Learned estimates of DFT results for possibly hypothetical materials (not calculations):

ML-r2SCAN meta-GGA run on amorphous Zr72Ta15Si7Cu6 (remark: a learned potential made the glass; the modulus is about 15% above a fully relaxed glass's) finished: tensile modulus = 81 GPa
ML-r2SCAN meta-GGA run on ZnPt2Ni2Cr2As (P-4m2, tetragonal) finished: bulk modulus B0 = 173 GPa
ML-HSE06 hybrid DFT run on amorphous 98.5SiO2-1.5La2O3 (mol%) (remark: a learned potential made the glass) finished: predicted band gap including tail states = 6.26 eV
ML-r2SCAN meta-GGA run on HfO2 with an AlSn metal gate, with 2 O/nm² at the interface (remark: a learned potential made the glass; this method failed a lab check) finished: gate electrode EWF = 3.69 eV
ML-r2SCAN meta-GGA run on Pb2CaO3 (Pnma, orthorhombic) finished: electronic dielectric permittivity εel (r2SCAN meta-GGA) = 5.19
ML-HSE06 hybrid DFT run on MoDyO4Br (P-1, triclinic) (remark: 4f levels left out) finished: predicted band gap = 2.88 eV
ML-evGW0 run on Li3NbSe4 (P-43m) finished: predicted band gap = 4.44 eV
ML-r2SCAN+rVV10 run on Rh13Te23 (P31m) finished: bulk modulus B0 = 65 GPa